Values estimated by a neural network for materials that may not exist

VWSi₂(100) slab (space group I4mm) by an ML model of the study of adsorption in HSE06+D4 (starting from r2SCAN+rVV10's structures) -> adsorption energy E_ads of CO calculated using HSE06 with the D4 dispersion correction -2.42 eV
Li4Tl4Te7Se (space group P21), (102) surface by an ML model of the study of adsorption in HSE06 (starting from r2SCAN+rVV10's structures) -> adsorption energy E_ads of CO calculated with the HSE06 hybrid functional -0.19 eV
VNi12Ge3 (space group Im-3m), (100) surface by ML-RPBE -> energy of oxygen adsorption with the revised Perdew–Burke–Ernzerhof (RPBE) functional -0.97 eV
Ca₆Mg₄Sc₃Pd₃(120) slab (space group P2/m) by ML-DFT (r2SCAN) -> meta-GGA (r2SCAN) adsorption energy for *O -3.40 eV